Machine-learning estimates, not calculations

NdCd(100) (Pm3̄m) grown on MoO₃(100) (Pnma) by ML-r2SCAN+rVV10 (remark: this method failed a lab check: work of separation) → work of separation 3.96 J/m²
TaB₂(0001) (P6/mmm) grown on Ti₂O₃(0001) (R3̄c) by ML-r2SCAN+rVV10 → work of separation 3.39 J/m²
KI(100) (Fm3̄m) grown on CaF₂(110) (Fm3̄m) by ML-r2SCAN+rVV10 → work of separation 0.28 J/m²
I4/mcm Co2B(101) on P-3m1 BaMg2Bi2(10-11) by ML-r2SCAN+rVV10 (remark: this method failed a lab check: work of separation) → work of separation 1.48 J/m²
LaMg₃(111) (Fm3̄m) grown on Ti₃AlC₂(0001) (P6₃/mmc) by ML-r2SCAN+rVV10 → work of separation 2.62 J/m²
TiAl(101) bonded to BeO(112̄0) (wurtzite structure) by ML-r2SCAN+rVV10 (remark: this method failed a lab check: a work of adhesion's change between two substrates) → work of separation 0.95 J/m²
TiN(100) (Fm3̄m) grown on LiBr(100) (Fm3̄m) by ML-r2SCAN+rVV10 (remark: this method failed a lab check: work of separation) → work of separation 0.39 J/m²
TaGe₂(0001) (P6₂22) grown on MoO₂(101̄) (P2₁/c) by ML-r2SCAN+rVV10 → work of separation 1.79 J/m²
FeSi(110) (P2₁3) grown on ZnWO₄(111) (P2/c) by ML-r2SCAN+rVV10 → work of separation 1.05 J/m²
TiIr₃(100) (Pm3̄m) grown on MgAl₂O₄(100) (Fd3̄m) by ML-r2SCAN+rVV10 (remark: this method failed a lab check: work of separation) → work of separation 3.11 J/m²
Fm-3m Pd(100) on I4/mmm Gd2BiO2(101) by ML-r2SCAN+rVV10 → work of separation 2.44 J/m²
ZnGeN₂(100) (Pna2₁) grown on SiC(111)A (F4̄3m) by ML-r2SCAN+rVV10 → work of separation 3.52 J/m²
Th(110) (Fm3̄m) grown on LiZn(100) (Fd3̄m) by ML-r2SCAN+rVV10 → work of separation 1.71 J/m²
Cu₂WS₄(001) (I4̄2m) grown on ZrO₂(001) (P4₂/nmc) by ML-r2SCAN+rVV10 → work of separation 0.28 J/m²
XeF₄(102̄) (P2₁/c) grown on NiFe₂O₄(100) (Imma) [spinel (110)] by ML-r2SCAN+rVV10 → work of separation 1.78 J/m²
Rh(111) (Fm3̄m) grown on SnO₂(110) (P4₂/mnm) by ML-r2SCAN+rVV10 (remark: this method failed a lab check: work of separation) → work of separation 1.77 J/m²
CoSi(100) (P2₁3) grown on Ti₅Al₂C₃(0001) (R3̄m) by ML-r2SCAN+rVV10 → work of separation 4.52 J/m²
ScPd₃(111) (Pm3̄m) grown on GaAs(110) (F4̄3m) by ML-r2SCAN+rVV10 (remark: this method failed a lab check: work of separation) → work of separation 1.94 J/m²
PrMg₂(110) (Fd3̄m) grown on MgCl₂(0001) (P3̄m1) by ML-r2SCAN+rVV10 (remark: this method failed a lab check: work of separation) → work of separation 0.32 J/m²
PdCoO₂(011̄5) (R3̄m) grown on CdS(0001)B (P6₃mc) by ML-r2SCAN+rVV10 (remark: this method failed a lab check: work of separation) → work of separation 1.68 J/m²
ZrB₁₂(100) (Fm3̄m) grown on HfB₁₂(100) (Fm3̄m) by ML-r2SCAN+rVV10 → work of separation 5.72 J/m²
HfRu(100) (Pm3̄m) grown on NbP(001) (I4₁md) by ML-r2SCAN+rVV10 → work of separation 5.88 J/m²
Cu₃Al(021) (Pmmn) grown on Zr(101̄0) (P6₃/mmc) by ML-r2SCAN+rVV10 → work of separation 3.32 J/m²
Pb(111) (Fm3̄m) grown on Rb₂TeCl₆(100) (Fm3̄m) by ML-r2SCAN+rVV10 (remark: this method failed a lab check: work of separation) → work of separation 0.19 J/m²